Surrogate-model predictions for materials that may not exist

Sc6Ag3B2AsPd6 in Amm2 | ML-r2SCAN meta-GGA | shear modulus 46.5 GPa
NaSbS2 (sodium antimony disulfide) in C2/c | ML-HSE06 hybrid DFT | electronic permittivity 6.67
Se2Mg2NiCuPb4 in R3m | ML-HSE06+D3 | energy of formation -0.39 eV per atom
Ta2SnSb3 in P-4m2 | ML-r2SCAN meta-GGA | shear modulus 69 GPa
Al(001) on Al2SiO5(101) (andalusite structure) | ML-r2SCAN+rVV10 with HSE06 band edges | electron barrier 2.31 eV
MoRhIr6 in P-6m2, (0001) surface plane | ML-r2SCAN meta-GGA | surface energy 2.50 J/m²
Mo2C(111) (Pbcn)/RbLuSe2(0001) (R-3m) stack | ML-r2SCAN+rVV10 (remark: this method failed a lab check) | work of separation 0.49 J/m²
LiAgZn2Si2O6(OH)2 in P1, (100) surface plane | ML-r2SCAN meta-GGA | ionization potential 6.02 eV
Bi2MgS6 in P42/mnm, (310) surface plane, from the bulk band edges | ML-HSE06 hybrid DFT | ionization potential 5.78 eV
HoTm3I4O4 in P4/nmm | ML-r2SCAN meta-GGA (remark: without LO-TO splitting) | top optical phonon 602 cm⁻¹
Sr3ScAl2O8 in C2/c | ML-r2SCAN+U | mean electron mass 3.1 electron masses
Nb0.9Si0.1O2.45/GaSb insulator-semiconductor interface | ML-r2SCAN with hybrid band edges (remark: a learned potential made the glass; this method failed a lab check) | electron barrier 0.72 eV
Sb3As2 in R-3m | ML-r2SCAN meta-GGA | resistivity at 300 K 21.9 μΩ cm
amorphous Hf61Si39 oxynitride with 13% N | ML-r2SCAN+rVV10 (remark: a learned potential made the glass) | formation energy -3.12 eV/atom
Ca3Ag4Zn2 in C2/m | ML-r2SCAN meta-GGA | shear modulus 17.0 GPa
Sr3Au4 in I4/mmm | ML-r2SCAN meta-GGA | plasma frequency 4.09 eV